SrTi4(PO4)6 (space group R-3), at 300 K; ML-r2SCAN; lattice thermal conductivity without isotope scattering 1.45 W/mK